Predictions of a model fitted to DFT for possibly hypothetical materials

| Formula | Theory | Unrelaxed work of separation [J/m²] |
|---|---|---|
| monolayer ZrSe2 on PdTe2 | ML-r2SCAN+rVV10 | 0.27 |
| monolayer SnS2 on Ag(111) | ML-r2SCAN+rVV10 | 0.88 |
| 1L GaSe/Fe(110) | ML-r2SCAN+rVV10 | 1.07 |
| monolayer MoSi2N4 on Bi(01-12) | ML-r2SCAN+rVV10 | 0.29 |